LiTlBr$_4$(121) surface (#52), from the bulk band edges by ML-HSE => E$_{vac}$ − E$_{VBM}$ 7.93 eV